Source of all values: a machine-learned model estimating the named method's output, not calculations or measurements. Some random noise has been added.

In the ML-estimated r2SCAN description of C on a host lattice site located at the Ge(111)/Ru2Si boundary (remark: an idealized interface), the energy of segregation (dopant at the optimal interface site minus dopant in the semiconductor) is -0.4 eV.
Entry for the Al/Ge(111) heterointerface hosting interstitial Sc (remark: an idealized interface): ML-estimated r2SCAN segregation energy per atom (most stable interface position minus a position inside the semiconductor) = -1.5 eV.
According to ML-estimated r2SCAN, the interface segregation energy (lowest-energy interface site minus semiconductor bulk site) for one C atom in an interstitial position at the Ge(001) face beneath a layer of Er3Si5 (remark: an idealized interface) equals -3.14 eV.
For Zr at an interstitial site at the boundary between Ge(001) and a film of Zr (remark: an idealized interface), the interface segregation energy (lowest-energy interface site minus semiconductor bulk site) expected from ML-estimated r2SCAN is about -3.9 eV.
The ML-estimated r2SCAN data give the best-site segregation energy for one Nb atom in an interstitial position at the boundary between Si(111) and a film of Lu3Si5 (AlB2 type with ordered vacancies) (remark: an idealized interface) as -0.99 eV.
The interface segregation energy (referenced to the dopant inside the semiconductor, negative if the best interface site attracts it) for an interface between ErGa2 and SiGe(001) containing Al substituting for Si (remark: an idealized interface), according to ML-estimated r2SCAN, is about -1.1 eV.
If you need the interfacial segregation energy (energy at the preferred interface site, taking the semiconductor interior as zero) for an interface between AuAl2 and Si(001) containing an interstitial C atom (remark: an idealized interface), ML-estimated r2SCAN gives -2.1 eV.
If ML-estimated r2SCAN is used for interstitial Cl at the junction of amorphous TiO2 and Si(001) (remark: an idealized interface; a learned potential made the glass), the resulting minimum segregation energy (interface minus semiconductor interior, at the most favourable site) is about -4.3 eV.
What does ML-estimated r2SCAN give for the segregation energy (best interface site versus semiconductor bulk, negative values favour pile-up) of interstitial vanadium at the amorphous Zr0.9Al0.1O1.95/Si(001) interface (remark: an idealized interface; a learned potential made the glass)? about -0.25 eV.
ML-estimated r2SCAN predicts the segregation energy (negative when the best interface site is more stable than a site inside the semiconductor) for the Ag interstitial at an interface site in the HfOs (relaxed from COD 1523505)/Si(110) stack (remark: an idealized interface) to be -1.64 eV.
System: a substitutional Mg atom placed at the Mo3Si-on-Si(111) interface (remark: an idealized interface); functional: ML-estimated r2SCAN; segregation energy (dopant energy at the best interface site minus that inside the semiconductor): -2.9 eV.
If ML-estimated r2SCAN is used for the Sn-on-Ge substitution at the buried interface of TiSi (FeB type)-covered Ge(110) (remark: an idealized interface), the resulting energy of segregation (dopant at the optimal interface site minus dopant in the semiconductor) is -0.22 eV.
For a system consisting of an interface between Ni5Ga3 and Si(001) containing Bi substituting for Si (remark: an idealized interface), the ML-estimated r2SCAN best-site segregation energy is -0.88 eV.
Property: minimum segregation energy (interface minus semiconductor interior, at the most favourable site); system: the Mg-on-Si substitution in the interfacial region of CoSi/Si(111) (remark: an idealized interface); ML-estimated r2SCAN value: about -2.94 eV.
The ML-estimated r2SCAN prediction for the segregation energy (dopant energy at the best interface site minus that inside the semiconductor) of the LaGe/Si(001) heterointerface hosting one Ag atom in an interstitial position (remark: an idealized interface) is -2.1 eV.
The short answer is that the ML-estimated r2SCAN segregation energy (energy change on moving the dopant from inside the semiconductor to its most stable interface site) for an extra Mn atom between lattice sites where Cu3Se2 meets Si(001) (remark: an idealized interface) is -0.5 eV.
Estimated interfacial dopant segregation energy for the As-on-Si substitution at the Si(111) face beneath a layer of TiAl3 (D022) (remark: an idealized interface) (ML-estimated r2SCAN): -1.37 eV.
